La$_{2}$SbF$_{3}$ (space group P$\bar{3}$m1) by ML-r²SCAN+rVV10 -> estimated energy band gap 1.03 eV
CuRb$_{3}$O$_{2}$F$_{2}$ (space group P2$_{1}$) by ML-r²SCAN+rVV10 -> average electron effective mass 5.0 mₑ